At the ML-DFT (r2SCAN) level, Fr₃BaCa₂H₉ (P3̄m1) shows an electron effective mass of 0.6 m_e.